Q: What does ML-r²SCAN give for FeCr6Pt2 (No. 136)?
A: The rms electron group velocity at E_F is 2.16 ×10⁵ m/s.

Q: What does ML-r²SCAN give for Nb5CrC6 (No. 12)?
A: The rms electron group velocity at E_F is 3.97 ×10⁵ m/s.